{"compound": "Ir(111)/GeSe(100) junction", "method": "ML-r2SCAN+rVV10", "remark": "this method failed a lab check", "work of separation [J/m²]": 1.9}
{"compound": "CdSnSbP", "space_group": "I212121", "system": "(102) surface", "method": "ML-r2SCAN", "surface energy [J/m²]": 0.5}